Output of a DFT surrogate for materials that may not exist (not calculations)

amorphous Si68N17H12O3 at 1.570 g/cm³ / ML-r2SCAN+rVV10 (remark: a learned potential made the glass) / formation energy per atom: -0.1 eV/atom
Mn in #225, dilute Ti impurity / ML-DFT (r2SCAN) / solution energy referenced to the solute's elemental chemical potential: -0.4 eV